1. CsGaW₂O₈ (space group R-3m, rhombohedral): ML-r2SCAN predicted minimum direct band gap 5.09 eV
2. NiAs2 (space group Pnnm): ML-r2SCAN intensity reflection coefficient at 450 nm 59.9 %
3. Th₃GeSi₄ (space group Amm2, orthorhombic): ML-r2SCAN intensity reflection coefficient at 633 nm 57.3 %
4. SrZn(SO₄)₂ (space group R-3, rhombohedral), temp. 300 K: ML-r2SCAN wavenumber below which vibrational modes carry 90% of the heat current 190 cm-1